Neural-network predictions for known or invented materials.

1. crystalline CuRu/HfSiO4 gate stack: ML-r²SCAN (remark: a learned potential made the glass; this method failed a lab check) effective work function 4.75 eV
2. triclinic C10H7Br2NO3S [P-1, no. 2]: ML-r²SCAN+rVV10 shear modulus 5.6 GPa
3. junction between LaxBi1−xScO3 (x = 0.5) and BaxCa1−xTiO3 (x = 0.5) (substrate: BaSnO3(001)): an ML model of a dielectric-dependent hybrid + spin-orbit coupling (remark: this method failed a lab check) electron barrier from the first layer into the second -1.18 eV
4. amorphous Hf0.51Al0.49O1.21N0.36: ML-r²SCAN+rVV10 (remark: a learned potential made the glass) density 7.07 g/cm³
5. orthorhombic Na2Zn2SiGeO6 [Pnma, no. 62]: ML-r²SCAN mean lattice thermal conductivity with one isotope of each element at 300 K by the Boltzmann equation in r2SCAN 2.85 W/(m K)
6. orthorhombic ScCo2SiN [Cmcm, no. 63]: ML-r²SCAN estimated band gap 0.00 eV
7. amorphous S42As36Se22: ML-r²SCAN+D3 (remark: a learned potential made the glass) estimated gap without tail states 1.92 eV
8. ZnMn3In8O16 [P-4m2], (110) surface: ML-r²SCAN+U ionization potential 5.09 eV
9. B2MoO6 [P42/mnm], O vacancy, in the growth that favours it most: ML-r²SCAN with HSE06 band edges (remark: further charges may be stable) formation energy with Fermi level in mid gap -0.51 eV
10. In0.6875Al0.3125As0.25Sb0.75/GaAs on GaAs(110): ML-HSE06 + spin-orbit coupling (remark: this method failed a lab check) hole barrier from the first layer into the second 1.11 eV
11. amorphous Nb0.83Ge0.17O2N0.27: ML-r²SCAN with HSE06's shift (remark: a learned potential made the glass; this method failed a lab check) estimated Tauc gap 3.69 eV
12. orthorhombic Rb2NaLiO2 [Ibam, no. 72], (011) surface, from the bulk band edges: ML-r²SCAN ionization potential 2.27 eV
13. tetragonal KNa5AlAs3 [P-4, no. 81]: ML-HSE estimated band gap 1.31 eV
14. monolayer MoSSe (Se side down) contacted by In(001): ML-r²SCAN+rVV10 with HSE06 band edges (remark: this method failed a lab check) electron barrier 0.67 eV
15. junction between GaAs and In0.3125Ga0.6875As0.3125P0.6875 (substrate: GaAs(001)): ML-HSE06 + spin-orbit coupling (remark: this method failed a lab check) electron barrier from the first layer into the second 0.10 eV
16. CdGaSbNa [Pmm2]: ML-r²SCAN+rVV10 energy of formation -0.20 eV per atom
17. Pb(001)/paratellurite-type TeO2(100): ML-r²SCAN+rVV10 (remark: this method failed a lab check) work of separation 0.28 J/m²
18. junction between Ba0.5Sr0.5Sn0.25Ti0.75O3 and Ba0.5Pb0.5Sn0.25Ti0.75O3 (substrate: SrGeO3(001)): an ML model of a dielectric-dependent hybrid + spin-orbit coupling (remark: this method failed a lab check) electron barrier from the first layer into the second -0.17 eV
19. W(110)/rock salt-type KBr(001): ML-r²SCAN+rVV10 (remark: this method failed a lab check) work of separation 0.45 J/m²
20. Cu(110)/BaSiO3(001) interface: ML-r²SCAN+rVV10 (remark: this method failed a lab check) work of separation 0.87 J/m²
21. S dissolved in W at 400 K: ML-r²SCAN free energy of segregation to grain boundaries -2.93 eV
22. ZrIr2/α-Ga2O3(0001): ML-r²SCAN interface energy -0.42 J/m²
23. monoclinic SmBO3 [C2/c, no. 15], (001) surface: ML-r²SCAN (remark: 4f levels left out) ionization potential 6.17 eV
24. TaNi2/BP(001): ML-r²SCAN interface energy 1.31 J/m²
25. monoclinic AgHg2AlSe2S2 [Cm, no. 8]: ML-r²SCAN and r²SCAN+rVV10 static permittivity 16.2
26. monoclinic Dy2Ti2O7 [C2/m, no. 12]: ML-r²SCAN energy of formation -3.63 eV per atom
27. LaCuTa2O7Br [P4/mmm], (001) surface, from the bulk band edges: ML-r²SCAN ionization potential 7.02 eV
28. tetragonal AgAlTeSe [I-4, no. 82]: ML-r²SCAN shear modulus 16.8 GPa
29. OsOSe [P213]: ML-r²SCAN mean lattice thermal conductivity with one isotope of each element at 300 K by the Boltzmann equation in r2SCAN 28.5 W/(m K)
30. monoclinic Bi3TeY6 [P21/m, no. 11], (30-1) surface: ML-r²SCAN+rVV10 surface energy 0.90 J/m²
31. amorphous SiO2/HfO2 interface modified by an oxide layer of 75 at.% Ca and 25 at.% Ag on a cation basis: ML-r²SCAN (remark: a learned potential made the glass; this method failed a lab check; the HfO2 is largely crystalline) threshold shift -1.034 V
32. AlTi4N3(0001)/SrSiO3(10-1) interface: ML-r²SCAN+rVV10 (remark: this method failed a lab check) work of separation 1.49 J/m²